Neural-network predictions for known or invented materials (not calculations):

Formula & Symmetry & System & Method & Remark & Result \\
\hline
Fr2GaF5 & P4/mmm & F vacancy, in the growth that favours it most & ML-r²SCAN with HSE06 band edges & further charges may be stable & ΔH$_f$ (E$_F$ = E$_{VBM}$ + E$_g$/2) -0.42 eV \\
tetragonal tritin tetroxide (Sn$_3$O$_4$) & P4$_2$/mbc & bromine replacing oxygen, at the chemical potential limit most favorable to the defect & ML-r²SCAN with HSE06 band edges & further charges may be stable & ΔH$_f$ (E$_F$ = E$_{VBM}$ + E$_g$/2) 1.72 eV \\
tetragonal In$_4$C$_2$SeS & I$\bar{4}$ & nitrogen replacing selenium & an ML model of the study of a defect (r²SCAN, against HSE06's band edges) & further charges may be stable & defect formation energy at mid-gap under the most favorable growth conditions 2.99 eV \\
trigonal Sc$_2$CCl$_2$ & P$\bar{3}$m1 & hydrogen interstitial & an ML model of the study of a defect (r²SCAN+rVV10, against HSE06's band edges) & further charges may be stable & defect formation energy at mid-gap under the most favorable growth conditions 0.14 eV \\
Ti2Ni2GaSb & I-42d & Si on Sb's site, in the growth that favours it most & ML-r²SCAN with HSE06 band edges & further charges may be stable & ΔH$_f$ (E$_F$ = E$_{VBM}$ + E$_g$/2) 0.74 eV \\
tetragonal scandium tantalate (ScTaO$_4$) & I4$_1$md & carbon replacing oxygen & an ML model of the study of a defect (r²SCAN, against HSE06's band edges) & further charges may be stable & defect formation energy at mid-gap under the most favorable growth conditions 3.07 eV \\
monoclinic ordered Mg$_{0.125}$Zn$_{0.875}$O & Cm & lithium replacing magnesium, at the chemical potential limit most favorable to the defect & ML-r²SCAN with HSE06 band edges & further charges may be stable & ΔH$_f$ (E$_F$ = E$_{VBM}$ + E$_g$/2) 0.67 eV \\
tetragonal Al$_2$Ga$_4$S$_9$ & P$\bar{4}$n2 & antimony replacing sulfur & an ML model of the study of a defect (r²SCAN+rVV10, against HSE06's band edges) & further charges may be stable & defect formation energy at mid-gap under the most favorable growth conditions 1.32 eV \\
monoclinic lanthanum tantalate (LaTaO$_4$) & P2$_1$/c & hydrogen interstitial & an ML model of the study of a defect (r²SCAN, against HSE06's band edges) & further charges may be stable & defect formation energy at mid-gap under the most favorable growth conditions 0.13 eV \\
HfThTi2O8 & Pmma & Ti on Hf's site, in the growth that favours it most & ML-r²SCAN with HSE06 band edges & further charges may be stable & ΔH$_f$ (E$_F$ = E$_{VBM}$ + E$_g$/2) 0.58 eV \\
BaZn2Si2O7 & Cmcm & P on Si's site, in the growth that favours it most & ML-r²SCAN with HSE06 band edges & further charges may be stable & ΔH$_f$ (E$_F$ = E$_{VBM}$ + E$_g$/2) -0.34 eV \\
cubic NaAg$_3$HfTe$_4$ & P$\bar{4}$3m & copper interstitial & an ML model of the study of a defect (r²SCAN, against HSE06's band edges) & further charges may be stable & defect formation energy at mid-gap under the most favorable growth conditions 1.30 eV \\
trigonal Li$_2$SnS$_2$ & P$\bar{3}$m1 & tin antisite on the lithium site, at the chemical potential limit most favorable to the defect & ML-r²SCAN+rVV10 with HSE06 band edges & further charges may be stable & ΔH$_f$ (E$_F$ = E$_{VBM}$ + E$_g$/2) 1.26 eV \\
Hf3O3N2 & Cmcm & Al on Hf's site & an ML model of the study of a defect (r²SCAN, against HSE06's band edges) & further charges may be stable & defect formation energy at mid-gap under the most favorable growth conditions 2.15 eV \\
tetragonal DyBi$_2$O$_4$I & P4/mmm & magnesium replacing dysprosium, at the chemical potential limit most favorable to the defect & ML-r²SCAN with HSE06 band edges & further charges may be stable & ΔH$_f$ (E$_F$ = E$_{VBM}$ + E$_g$/2) 1.41 eV \\
orthorhombic GaGeAs & Imm2 & hydrogen interstitial & an ML model of the study of a defect (r²SCAN+rVV10, against HSE06's band edges) & further charges may be stable & defect formation energy at mid-gap under the most favorable growth conditions 1.89 eV \\
tetragonal manganese sulfide (MnS) & P4$_2$/m & lithium interstitial & an ML model of the study of a defect (r²SCAN, against HSE06's band edges) & further charges may be stable & defect formation energy at mid-gap under the most favorable growth conditions 0.14 eV \\
trigonal Al$_2$PbO$_5$ & P$\bar{3}$m1 & hydrogen interstitial & an ML model of the study of a defect (r²SCAN, against HSE06's band edges) & further charges may be stable & defect formation energy at mid-gap under the most favorable growth conditions -0.22 eV \\
tetragonal AgCd$_2$GaS$_4$ & I$\bar{4}$2m & lithium replacing cadmium, at the chemical potential limit most favorable to the defect & ML-r²SCAN with HSE06 band edges & further charges may be stable & ΔH$_f$ (E$_F$ = E$_{VBM}$ + E$_g$/2) 0.26 eV \\
orthorhombic BaSiN$_2$ & Cmce & iodine replacing nitrogen, at the chemical potential limit most favorable to the defect & ML-r²SCAN with HSE06 band edges & further charges may be stable & ΔH$_f$ (E$_F$ = E$_{VBM}$ + E$_g$/2) 5.52 eV \\
orthorhombic ordered MgTe$_{0.75}$S$_{0.25}$ & Pmn2$_1$ & fluorine replacing tellurium, at the chemical potential limit most favorable to the defect & ML-r²SCAN+rVV10 with HSE06 band edges & further charges may be stable & ΔH$_f$ (E$_F$ = E$_{VBM}$ + E$_g$/2) 1.31 eV \\
tetragonal SrSnP$_2$ & I$\bar{4}$2d & samarium replacing strontium, at the chemical potential limit most favorable to the defect & ML-r²SCAN+rVV10 with HSE06 band edges & further charges may be stable & ΔH$_f$ (E$_F$ = E$_{VBM}$ + E$_g$/2) 1.27 eV \\
trigonal potassium tellurite (K$_2$TeO$_3$) & P$\bar{3}$ & niobium replacing tellurium, at the chemical potential limit most favorable to the defect & ML-r²SCAN with HSE06 band edges & further charges may be stable & ΔH$_f$ (E$_F$ = E$_{VBM}$ + E$_g$/2) 2.01 eV \\
tetragonal NaBiSiS$_4$ & P4/nnc & bismuth interstitial, at the chemical potential limit most favorable to the defect & ML-r²SCAN+rVV10 with HSE06 band edges & further charges may be stable & ΔH$_f$ (E$_F$ = E$_{VBM}$ + E$_g$/2) 0.74 eV \\